ML-PBEsol gives Ce1 Cr1 Fe5 N7 P2 [Cm] a shear modulus of 100 GPa.
ML-r2SCAN+rVV10 predicts that the interface between Rh(001) and ζ-Fe2N-type Mo2C(101) (remark: this method failed a lab check) has a W_sep of 4.8 J/m^2.
ML-r2SCAN on a learned potential's paths gives Ni vacancy migration in Ga2 Ni1 Sm1 [Cmmm] (path: the easiest) a diffusion energy barrier of 1.5 eV.
ML-RPBE predicts that a (111)-oriented surface of Ag1 Ni3 [Pm-3m] has an E_ads(O) from RPBE of 0.3 eV.